Output of a DFT surrogate:

[an ML model of a dielectric-dependent hybrid+SOC] interface of Ca₀.₅Pb₀.₅Zr₀.₅Hf₀.₅O₃ with Sr₀.₅Ca₀.₅SnO₃, pseudomorphic on LaScO₃(001) (remark: this method failed a lab check): conduction band offset ΔE_c (positive if lower in the first layer) = -1.7 eV
[ML-r²SCAN+rVV10] PtHfSe₄ homobilayer (remark: this method failed a lab check): work of separation = 0.32 J m-2
[ML-r²SCAN] amorphous SiO₂/HfO₂ interface modified by an oxide layer of 75 at.% Ce and 25 at.% Ca on a cation basis (remark: a learned potential made the glass; this method failed a lab check; the HfO2 is largely crystalline): change in threshold voltage = -0.55 V
[ML-r²SCAN with HSE06 band edges] ScCo–H-terminated diamond(110) interface (remark: this method failed a lab check): electron barrier height = 4.6 eV